Machine-learning estimates, not calculations

K_Zr–F_O in m-ZrO2 was studied in ML-HSE06 (remark: shallow levels aren't counted), where its (+1/0) donor level above the valence band equals 0.85 eV. Zr_Al–Ca_Al in theta-Al2O3 was studied in ML-predicted HSE06 (remark: shallow levels aren't counted), where its (−1/−2) double acceptor level above the valence band equals 6.26 eV. Within ML-predicted HSE06, a vacancy of O next to interstitial F in alpha-quartz SiO2 (P3221) (remark: shallow levels aren't counted) is found to have a (+1/−1) transition level above the valence band of 4.61 eV. Within estimated HSE06, Hf_i–W_Hf in baddeleyite-type HfO2 (remark: shallow levels aren't counted) is found to have a (+6/+5) transition level above the valence band of 1.81 eV. Within ML-estimated HSE06, La_Ga–As_Ga in GaN (remark: shallow levels aren't counted) is found to have a (+2/0) transition level above the valence band of 2.44 eV. A vanadium interstitial paired with a substitutional Al dopant in Si was studied in ML-estimated HSE06 (remark: shallow levels aren't counted), where its (+1/0) donor level above the valence band equals 0.88 eV.